formula	symmetry	system	theory	surface energy [J/m2]
Sr2TiTaC6	Fm-3m	(211) surface	ML-r²SCAN	1.1